The room-temperature ML-estimated direct gap of orthorhombic SrErAgS$_{3}$ (space group Pnma) is 2.80 electronvolts. Rb$_{2}$AuSb has an ML-estimated direct gap of 2.30 eV.